At the ML-r2SCAN+rVV10 level, the neutral $\mathrm{V_{S}}$ defect in RbLiNp$_{2}$S$_{4}$ [P6$_{3}$/mmc, hexagonal] (S-rich) shows a formation energy of 4.7 eV.

At the ML-HSE06 level, the $\mathrm{La_{Sr}}$ defect in Sr$_{6}$TiO$_{8}$ [Fm-3m, cubic] (remark: further charges may be stable) shows a transition level above valence band (+1/0) of 3.8 eV.

At the ML-r2SCAN, without spin-orbit coupling, over all directions level, SrGa$_{2}$O$_{6}$ [P-31m, trigonal] shows an electron effective mass of 1.8 electron masses.

According to ML-HSE06, the $\mathrm{Rh_{Mg}}$ defect in Mg$_{2}$Be$_{3}$Cu$_{2}$SnTe$_{8}$ [P-1, triclinic] (remark: further charges may be stable) has a transition level above valence band (0/-1) of 0.7 eV.

According to ML-r2SCAN, Hf(SeO4)2 [R-3] has a mean lattice thermal conductivity with one isotope of each element at 300 K by the Boltzmann equation in r2SCAN of 1.3 W/(m K).

According to ML-r2SCAN+rVV10 with HSE06 band edges, Pt$_{3}$Sn(111) on baddeleyite-structured ZrO$_{2}$(001) has an electron barrier of 1.7 eV.

At the ML-r2SCAN level, a (103)-oriented ThPtMg$_{6}$ surface [P4/nmm, tetragonal] shows a surface energy of 1.0 J/m².

At the ML model of the study of adsorption in HSE06+D4 (starting from r2SCAN's structures) level, a (10-12)-oriented Hf$_{10}$C$_{6}$As$_{5}$ surface [P6$_{3}$/mmc, hexagonal] shows an adsorption energy of H by HSE06+D4 of -1.1 eV.

At the ML-r2SCAN level, Ba$_{6}$SnZn [Cm, monoclinic] shows a shear modulus of 7 GPa.

According to ML-r2SCAN, a (111)-oriented Ca$_{2}$Ag surface [I4/mcm, tetragonal] has a work function of 2.9 eV.

At the ML model of a dielectric-dependent hybrid+SOC level, the NaTaO$_{3}$/SrSnO$_{3}$ interface grown on NaNbO$_{3}$(001) (remark: this method failed a lab check) shows an electron barrier from the first layer into the second of 0.0 eV.

According to ML-r2SCAN+rVV10 with HSE06 band edges, the SrSn(010) [Cmcm]/Cu$_{2}$SiSe$_{3}$(010) [Cc] interface (remark: this method failed a lab check) has an electron barrier of 0.4 eV.

According to ML-r2SCAN+rVV10, Co(0001) on BaO(110) (remark: this method failed a lab check) has a work of separation of 1.3 J/m².

At the ML-r2SCAN+rVV10 with HSE06 band edges level, Au(001) on rutile-structured GeO$_{2}$(110) shows an electron barrier of 0.5 eV.

According to ML-HSE06+D3, Ag$_{2}$ZnO$_{2}$ [P4$_{1}$2$_{1}$2, tetragonal] has a predicted band gap of 1.5 eV.

At the ML-r2SCAN+rVV10 level, amorphous In78Zn14Ga4Sn4 oxide (remark: a learned potential made the glass) shows a formation energy of -1.8 eV/atom.